Output of a DFT surrogate for real and hypothetical materials (not first-principles results)

ML-r²SCAN run on Cu6LaSr2 (F-43m, cubic) finished: average elastic wave velocity v_m = 2.0 km/s